Calculated results with some random noise added

| formula | system | method | remark | binding energy for E_F pinned at the conduction band's bottom [eV] |
|---|---|---|---|---|
| polar orthorhombic HfO2 | Si on Hf's site next to interstitial O | approximate HSE06 | some electrons of Si_Hf–O_i(-4) may be the host's own | 0.12 |